Rough figures, taken from calculations and perturbed at random

{"formula": "4H-SiC", "case": "empty C lattice site and the Mg-on-Si substitution side by side", "xc": "approximate HSE06", "thermodynamic -1/-2 level above the valence band [eV]": 3.05}
{"formula": "β-Ga2O3", "sg": "C2/m", "case": "S-on-O substitution and a single Cl atom replacing O side by side", "xc": "approximate HSE06", "remark": "Cl_O–S_O(+5) may not be converged; S_O(+4) may not be converged; the host may rearrange around S_O(+4)", "binding energy (positive if they attract) (Fermi level at the host's own trapped hole's level) [eV]": -0.69}
{"formula": "wurtzite GaN", "case": "one As atom in place of a host N atom adjacent to a vacancy left by a missing Ga atom", "xc": "approximate HSE06", "remark": "As_N–v_Ga(0) can rearrange into a lower defect; As_N–v_Ga can rearrange into a lower defect", "binding energy (positive if they attract) (between neutral defects) [eV]": 3.91}
{"formula": "monoclinic ZrO2", "case": "Ca_Zr-Mg_Zr pair", "xc": "approximate HSE06", "binding energy (positive if they attract) (Ca_Zr(-2) + Mg_Zr(-2) → Ca_Zr–Mg_Zr(-4)) [eV]": -0.54}
{"formula": "Y2O3", "case": "mobile interstitial Sb [-1], bixbyite", "xc": "approximate r2SCAN", "rate-limiting migration barrier (in all three dimensions) [eV]": 1.44}
{"formula": "wurtzite AlN", "case": "nearest-neighbour configuration of Li at a site normally held by Al and Ca on the Al sublattice", "xc": "approximate HSE06", "binding energy with pair and constituents neutral [eV]": 1.21}
{"formula": "m-HfO2", "case": "Ta occupying one Hf site with Al at a site normally held by Hf as its nearest neighbour", "xc": "approximate HSE06", "binding energy for E_F pinned at mid-gap [eV]": -0.1}
{"formula": "Hf0.5Zr0.5O2 in hafnia's polar orthorhombic form, with Hf and Zr in alternate (001) planes", "case": "complex of a La_Zr substitution and a W_Hf substitution", "xc": "approximate HSE06", "remark": "some electrons of La_Zr–W_Hf(-5) may be the host's own; La_Zr–W_Hf(-5) may not be converged; La_Zr–W_Hf(-7) may not be converged; some electrons of La_Zr–W_Hf(-7) may be the host's own; the host may rearrange around La_Zr–W_Hf(-7)", "CBM-referenced depth of ε(-5/-7) [eV]": 0.36}